Read every value below as a machine-learned estimate of what the stated method would give, not as a calculation or measurement. Some random noise has been added.

The ML-r2SCAN number for the interface segregation energy of P at a site normally held by Si at the buried interface of ZrSi2-covered Si(110) (remark: an idealized interface) is -1.2 eV.
At the ML-HSE06 level, the binding energy E_b (neutral defects, positive if bound) for the Ta_i–Ag_i center in Si is 0.2 eV.
System: a vacant site bordered by three Be and one Ga in substitutional positions in diamond cubic Si; functional: ML-HSE06; vacancy-dopant cluster binding energy (amount by which the neutral cluster lies below all its isolated neutral parts): about 6.00 eV.
Using ML-r2SCAN+rVV10, we find that the interfacial work of separation for an interface holding S at 14.1 atoms per nm² between Bi(0001) and WO3(-101) (remark: this method failed a lab check: a work of adhesion's change between two substrates) is about 0.3 J/m².
Q: What is the ML-r2SCAN minimum segregation energy (interface minus semiconductor interior, at the most favourable site) for one Pt atom in an interstitial position at the interface between W and Ge(001) (remark: an idealized interface)? A: about -2.5 eV.
Going by ML-HSE06, the sequential binding energy (energy with which the preformed neutral cluster holds one further neutral interstitial) for a single Co interstitial bound to the As3V cluster in α-Ge should be 3.22 eV.
Next is the Ni(001)/Y2SiO5(-111) junction incorporating 2.6 atoms/nm² of H (remark: not checked against measurements), where ML-r2SCAN puts the relaxed work of separation (impurity left on the energetically preferred surface) at 0.9 J/m².
The ML-HSE06 value of the association energy for neutral pair from neutral constituents (> 0 is attractive) for an In atom occupying a B lattice site complexed with a P atom occupying a N lattice site in c-boron nitride is -0.80 eV.
According to ML-r2SCAN, the best-site segregation energy for an interface between Cu2As and Si(001) containing interstitial Zr (remark: an idealized interface) equals -2.37 eV.
The predicted binding energy (positive if they attract) (between neutral defects) for Na on La's site next to interstitial B in hexagonal La2O3 (P-3m1), using ML-HSE06, is about 6.6 eV.
If ML-r2SCAN is used for an extra C atom between lattice sites at the interface of V2B3 on Si(001) (remark: an idealized interface), the resulting segregation energy is -2.9 eV.
The table lists the ML-r2SCAN segregation energy per dopant atom for one Ga atom in place of a host Si atom located at the Si(001)/amorphous In0.9P0.1O1.6 boundary (remark: an idealized interface; a learned potential made the glass) as 0.1 eV.
Applied to K(110) on WSi2(001) with an amount of O equivalent to 2.33 ML between them (remark: not checked against measurements), ML-r2SCAN gives the work of separation as 2.1 J/m².
The table lists the ML-r2SCAN segregation energy (minimum dopant energy over interface sites minus its energy within the semiconductor) for interstitial Pd located at the Si(110)/Au boundary (remark: an idealized interface) as -1.2 eV.
Entry for Na on Si's site next to Ni on Si's site in zinc-blende SiGe (F-43m, an ordered alloy): ML-HSE06 binding energy of the complex (neutral defects, positive means attraction) = about 0.96 eV.
Using ML-r2SCAN, we find that the bulk-to-interface transfer energy (dopant energy at the best interface site minus that in the semiconductor) for an interstitial Co atom at the Pt/Ge(111) interface (remark: an idealized interface) is about -1.6 eV.
